compound; space group; theory; remark; result
MnCsF5; Immm, #71; ML-r2SCAN+U; -; electron effective mass m* 3.5 m_0
Y2Pt6Si3; P-62m, #189; ML-r²SCAN; -; predicted band-gap energy 0.00 eV
cubic SrF2 (110)/orthorhombic MgTe2O5 (110), fit 2; -; ML-r2SCAN+rVV10 with HSE06 band edges; -; ΔEv (SrF2 relative to MgTe2O5) -3.60 eV
Ag2B2SeTe3; C2; ML-HSE06; -; predicted band-gap energy 1.82 eV
amorphous Si-Y-O-N (cation ratio Si:Y = 59:41, N/(N+O) = 0.27); -; ML-r²SCAN; a learned potential made the glass; formation energy per atom -2.75 eV/atom
Al0.875Ga0.125As0.8125P0.1875/MgS0.9375Se0.0625 on MgS(110); -; ML-HSE06 + spin-orbit coupling; this method failed a lab check; ΔEc (MgS0.9375Se0.0625 relative to Al0.875Ga0.125As0.8125P0.1875) 0.23 eV
BiAt3; R-3, #148; ML-G0W0 with spin-orbit coupling; -; predicted band-gap energy 1.84 eV
amorphous GaInWAlOx (Ga:In:W:Al = 40:39:11:10); -; ML-r2SCAN+rVV10; a learned potential made the glass; Young's modulus E 101 GPa